Approximate values: calculated results with some random noise added.

Checked the approximate r²SCAN E(d = 4.57 Å) − E(nearest pair) for q = 0 (lowest found) for a F–Na defect pair (FO–NaZn) in zinc monoxide and got 0.3 eV.
The approximate r²SCAN number for the E(d = 5.02 Å) − E(nearest pair) for q = +1 (lowest found) of F on O's site next to Ti on Zr's site in monoclinic ZrO2 (P21/c) is 0.0 eV.
The approximate r²SCAN data give the E(d = 4.83 Å) − E(nearest pair) for q = 0 (lowest found) for a N–Nb defect pair (NO–NbSn) in rutile tin(IV) oxide (P4_2/mnm) as 0.8 eV.
The predicted E(d = 4.1 Å) − E(nearest pair) for q = -1 (lowest found) for a Ga–N defect pair (GaAl–NO) in θ-aluminum(III) oxide (C2/m), using approximate r²SCAN, is about 0.3 eV.
Going by approximate r²SCAN, the E(d = 5.45 Å) − E(nearest pair) for q = 0 (lowest found) for Bi on Si's site next to In on Si's site in diamond cubic Si (Fd-3m) should be about 0.34 eV.
With the approximate r²SCAN functional, the E(d = 4.07 Å) − E(nearest pair) for q = -1 (lowest found) for a N–Si defect pair (NO–SiHf) in o-hafnium(IV) oxide (Pca2_1) works out to 0.1 eV.
In approximate r²SCAN, the E(d = 4.7 Å) − E(nearest pair) for q = 0 (lowest found) associated with a Mg–S defect pair (MgGa–SAs) in gallium monoarsenide is 0.4 eV.
In the case of Ge on Ga's site next to P on N's site in wurtzite GaN (P63mc), the E(d = 4.54 Å) − E(nearest pair) for q = +1 (lowest found) from approximate r²SCAN is about 0.08 eV.
As for a C–Mo defect pair (CO–MoIn) in bixbyite diindium trioxide (Ia-3) (remark: a level of C_O–Mo_In may be missing), the E(d = 4.03 Å) − E(nearest pair) for q = +1 (lowest found) with approximate r²SCAN comes out at about 2.2 eV.
The approximate r²SCAN prediction for the E(d = 4.21 Å) − E(nearest pair) for q = 0 (lowest found) of an Al–Li defect pair (AlMg–LiMg) in magnesium monoxide is -0.04 eV.
Checked the approximate r²SCAN E(d = 3.39 Å) − E(nearest pair) for q = -1 (lowest found) for a Hf–N defect pair (HfGe–NO) in α-quartz germanium(IV) oxide (P3_121) and got -0.90 eV.
